Machine-learning estimates, not calculations

The vacancy-Cl pair (VN–ClN) in hexagonal gallium mononitride was studied in ML-estimated HSE06 hybrid DFT (remark: shallow levels aren't counted), where its charge-state transition level (3+/2+) referenced to the VBM equals 1.97 eV.
Within ML-HSE06 hybrid DFT, the O-P pair (Oᵢ–P_O) in baddeleyite-type hafnium(IV) oxide (remark: shallow levels aren't counted) is found to have a charge-state transition level (3+/+) referenced to the VBM of 2.67 eV.